Estimates for ideal, clean interfaces

ThIr$_5$(11$\bar{2}$1) with an YIr$_2$(111) overlayer was studied in surrogate r²SCAN+rVV10, where its work of separation equals 4.3 J m-2.

RaF$_2$(111) with a TiSi$_2$(021) (Cmcm) overlayer was studied in surrogate r²SCAN+rVV10 (remark: this method failed a lab check: work of separation), where its work of separation equals 1.03 J m-2.

Within surrogate r²SCAN+rVV10, TlBiS$_2$(0001) with a K$_2$S$_3$(100) overlayer is found to have a work of separation of 0.21 J m-2.

SrNbO$_3$(100) with a ZrGe$_2$(021) overlayer was studied in surrogate r²SCAN+rVV10, where its work of separation equals 1.97 J m-2.

Within surrogate r²SCAN+rVV10, SrSb$_2$O$_6$(11$\bar{2}$0) with a PtTe(0001) overlayer (remark: this method failed a lab check: work of separation) is found to have a work of separation of 0.4 J m-2.

Within surrogate r²SCAN+rVV10, YMg(111) with a Bi(01$\bar{1}$2) overlayer is found to have a work of separation of 2.2 J m-2.

Pd$_2$Si(11$\bar{2}$1) with a Pd$_3$Sn(111) overlayer was studied in surrogate r²SCAN+rVV10, where its work of separation equals 2.93 J m-2.

Pm-3m PaIr3(110) on I4/mmm Ba2SnO4(001) was studied in surrogate r²SCAN+rVV10 (remark: this method failed a lab check: work of separation), where its work of separation equals 1.27 J m-2.

Within surrogate r²SCAN+rVV10, Pm-3n Mo3Ge(100) on Pm-3m YAg(100) is found to have a work of separation of 3.45 J m-2.

Mo$_3$Al$_2$C(100) with a MnGa(001) overlayer was studied in surrogate r²SCAN+rVV10, where its work of separation equals 3.97 J m-2.

BeTe(100) with a BaWO$_4$(001) overlayer was studied in surrogate r²SCAN+rVV10, where its work of separation equals 1.21 J m-2.

P6/mmm NbB2(11-20) on P63mc ZnO(10-10) was studied in surrogate r²SCAN+rVV10 (remark: this method failed a lab check: work of separation), where its work of separation equals 2.51 J m-2.

PtSn(10$\bar{1}$0) with a MoP(10$\bar{1}$0) overlayer was studied in surrogate r²SCAN+rVV10, where its work of separation equals 1.5 J m-2.

BaAg$_5$(11$\bar{2}$1) with a MoGe$_2$(101) overlayer was studied in surrogate r²SCAN+rVV10, where its work of separation equals 2.01 J m-2.

LaPb$_3$(111) with a CoB(001) overlayer was studied in surrogate r²SCAN+rVV10, where its work of separation equals 2.46 J m-2.

AgIn$_5$Se$_8$(001) with a CuAu(001) overlayer was studied in surrogate r²SCAN+rVV10 (remark: this method failed a lab check: work of separation), where its work of separation equals 1.39 J m-2.